# Learned estimates of DFT results for possibly hypothetical materials (not first-principles results)

amorphous SiAlO$_x$N$_y$ (Si:Al = 66:34, O:N = 86:14) | ML-r2SCAN+rVV10 (remark: a learned potential made the glass) | E 106 GPa